# Output of a DFT surrogate for real and hypothetical materials

[ML-r²SCAN+rVV10] amorphous Ge34Si13In28Se25 (remark: a learned potential made the glass): energy of formation = -0.1 eV per atom
[ML-r²SCAN] glassy Mo0.17Si0.83 (remark: a learned potential made the glass): energy of formation = 0.2 eV per atom
[ML-r²SCAN+rVV10] amorphous Si82P18 oxynitride with 42% N (remark: a learned potential made the glass): energy of formation = -2.0 eV per atom
[ML-r²SCAN+rVV10] glassy Te0.65Al0.27Ta0.08O1.905 (remark: a learned potential made the glass): energy of formation = -1.8 eV per atom
[ML-r²SCAN+rVV10] amorphous La44Hf31Al25 oxide (remark: a learned potential made the glass): energy of formation = -3.6 eV per atom
[ML-r²SCAN+rVV10] glassy Ti0.56Ta0.36Si0.08O2.18 (remark: a learned potential made the glass): energy of formation = -3.2 eV per atom
[ML-r²SCAN+rVV10] amorphous Ge31As15Se37Te17 (remark: a learned potential made the glass): energy of formation = -0.1 eV per atom
[ML-r²SCAN+rVV10] glassy Si-H-N (27 at.% H and 20 at.% N, balance Si, density 2.401 g/cm³) (remark: a learned potential made the glass): energy of formation = -0.2 eV per atom